# Learned estimates of DFT results for known or invented materials (not first-principles results)

## rhombohedral Sr₂S₃ (#166), (0001)-oriented surface
an ML model of the study of adsorption in HSE06 (starting from r2SCAN+rVV10's structures) results
adsorption energy of O by HSE06: 2.44 eV

## In2Al3Sb5 (Pmn21), (010) surface
an ML model of the study of adsorption in HSE06 (starting from r2SCAN's structures) results
adsorption energy of HCOO by HSE06: -1.07 eV

## tetragonal Sr₃Co₂O₆ (#139), (001)-oriented surface
ML-RPBE results
adsorption energy of H by RPBE: -0.74 eV

## orthorhombic Bi₂O₂(ZrO₃) (#39), (100)-oriented surface
ML-r²SCAN results
adsorption energy of H by r2SCAN: 0.22 eV

## monoclinic Zr₃Be₂B₄ (#12), (111)-oriented surface
ML-RPBE results
adsorption energy of OH by RPBE: -1.72 eV

## orthorhombic Mg₂CoRuP₂ (#72), (010)-oriented surface
ML-RPBE results
adsorption energy of CO by RPBE: -0.68 eV

## hexagonal Ce₃ZnScS₇ (#173), (101̄0)-oriented surface
an ML model of the study of adsorption in HSE06+D4 (starting from r2SCAN's structures) results
adsorption energy of CO by HSE06+D4: -0.71 eV

## tetragonal CoRhP (#129), (101)-oriented surface
ML-RPBE results
adsorption energy of CO by RPBE: -1.60 eV

## tetragonal Th₂Ru (#140), (001)-oriented surface
ML-RPBE results
adsorption energy of OH by RPBE: -1.83 eV

## orthorhombic RbRhNp₂S₄ (#63), (151)-oriented surface
ML-r²SCAN results
adsorption energy of H by r2SCAN: -0.26 eV

## GeI3Br4 (Amm2), (100) surface
ML-r²SCAN results
adsorption energy of OH by r2SCAN: 1.18 eV

## FeCuAl2 (P4/mmm), (101) surface
ML-RPBE results
adsorption energy of H by RPBE: -0.34 eV

## cubic NaInGe (#216), (331)-oriented surface
ML-RPBE results
adsorption energy of H by RPBE: 0.08 eV

## rhombohedral Cu₂CrTi₃S₈ (#166), (0001)-oriented surface
an ML model of the study of adsorption in HSE06+D4 (starting from r2SCAN's structures) results
adsorption energy of S by HSE06+D4: -0.06 eV

## orthorhombic Y₂Pt (#62), (111)-oriented surface
ML-RPBE results
adsorption energy of O by RPBE: -3.23 eV

## cubic Nb₃Mo₅ (#229), (411)-oriented surface
ML-r²SCAN results
adsorption energy of HCOO by r2SCAN: -3.18 eV